Compound	Symmetry	System	Method	Result
orthorhombic Ba3Be3InSi3Pt6	Cmcm	(011) slab	ML-RPBE	adsorption energy of atomic chlorine at the GGA-RPBE level -1.93 eV
monoclinic Ba21Mg3Zn28Cu4	P21/c	-	ML-DFT-r2SCAN	plasma energy 1.62 eV